Approximate values: calculated results with some random noise added.

Note on Br hopping between interstitial positions in hafnia (Pca2₁, polar orthorhombic, q = +1): diffusion barrier in the (0 1 0) plane (upper limit) with approximate r²SCAN is about 1.8 eV.
The short answer is that the approximate r²SCAN+rVV10 with HSE06 band edges φ_Bp for the ZrW₂(110)/TbNiSb(110) interface (remark: this method failed a lab check: a barrier's change between two metals on one substrate; 4f levels left out) is 0.21 eV.
Q: What is the approximate HSE06 metastable ε(0/-) − E_v for an interstitial Cu atom in monoclinic hafnia? A: 4.62 eV.
Estimated valence band discontinuity ΔE_v (positive if higher in the film) for an AgCoO₂(0001)/HfO₂(011) [Pbca] stack (approximate r²SCAN+rVV10 with HSE06 band edges): 3.17 eV.
